compound  space group  case  functional  remark  result
osmium (0001) in contact with lead fluoride (111)  -  -  ML-r2SCAN+rVV10 with HSE06 band edges  -  electron barrier 2.59 eV
Ca3ScTl3Br12  P21  -  ML-r2SCAN and r2SCAN+rVV10  -  electronic permittivity 3.64
a-(La2O3)0.94(Lu2O3)0.06  -  -  ML-r2SCAN+rVV10  a learned potential made the glass  formation energy -3.66 eV/atom
orthorhombic Sc3Zr4Ti  Pmm2, orthorhombic  neutral scandium monovacancy (V(Sc)), scandium-rich environment  ML-r²SCAN  -  formation energy 2.19 eV
amorphous Ge25Sb13Se27Te35  -  -  ML-r2SCAN+D3  a learned potential made the glass  estimated gap without tail states 1.18 eV
a-(TiO2)0.694(Ta2O5)0.156(SiO2)0.15  -  -  ML-HSE06  a learned potential made the glass  estimated gap with tail states 4.11 eV
a-Zr0.6La0.4O1.8/ML molybdenum disulfide heterojunction  -  -  ML-r2SCAN with hybrid band edges  a learned potential made the glass; this method failed a lab check  electron barrier 3.05 eV
Fe2Si3  P-4c2  Si vacancy  ML-DD-RSH-CAM  further charges may be stable  transition level above valence band (+1/0) 0.26 eV
a-Ga10Ge25Te65  -  -  ML-HSE06  a learned potential made the glass  estimated gap without tail states 1.28 eV
a-Si0.49Al0.37Y0.14O1.425N0.213  -  -  ML-r²SCAN  a learned potential made the glass  formation energy -2.84 eV/atom
triclinic AuInMoS4  P1, triclinic  (010) surface plane  ML-r2SCAN+rVV10  -  surface energy 0.42 J/m2
Ba2CaGa2As4  C2/m  -  ML-r2SCAN+rVV10  -  plasma frequency 0.83 eV
a-Ga11As14Se22S53  -  -  an ML model of a learned potential  -  density 3.19 g/cm³
tetragonal V5MoCu4  P4/mmm, tetragonal  -  ML-r²SCAN  -  estimated band gap 0.00 eV
monoclinic Ba3Ge4  P2/m, monoclinic  -  ML-r²SCAN  without LO-TO splitting  highest zone-center phonon frequency 229 cm-1
Sr10Ca3Al5Ge2Pt  P3m1  -  ML-r²SCAN  -  formation energy -0.39 eV/atom
monoclinic In5GeBiAs3  Cm, monoclinic  -  ML-r²SCAN  -  shear modulus 19.9 GPa
tetragonal ordered Hf0.5Zr0.5Al4  P-42m, tetragonal  -  ML-r²SCAN  -  plasma frequency 4.65 eV
orthorhombic Na2PtSe2  Cmc21, orthorhombic  substitutional aluminum impurity at the sodium site (Al(Na)), in the growth environment that most promotes this defect  ML-r2SCAN with HSE06 band edges  further charges may be stable  formation energy with Fermi level in mid gap 2.31 eV
LiZn2AlS4  Pmn21  Li on Al's site  ML-r2SCAN with HSE06 band edges  further charges may be stable  transition level above valence band (0/-1) 1.12 eV
film of vanadium on SiGe (110)  -  -  ML-r2SCAN with HSE06 band edges  this method failed a lab check  electron barrier 0.63 eV
Ge0.9375Si0.0625/Ge0.40625Si0.59375 heterostructure, coherently strained to (110)-oriented Si0.4375Ge0.5625  -  -  ML-HSE06 + spin-orbit coupling  this method failed a lab check  hole barrier from the first layer into the second 0.51 eV
Y(0001) on TiO2-ended BaTiO3(001) (cubic perovskite structure)  -  -  ML-r2SCAN+rVV10 with HSE06 band edges  -  electron barrier -0.12 eV
monoclinic BaZrSi3H10  P2/c, monoclinic  -  ML-r²SCAN  -  hole mass 0.89 m_e